Co2MgBa2Cs3F17 (P4/mbm) by ML-r2SCAN+U -> distance to the next conduction band 0.01 eV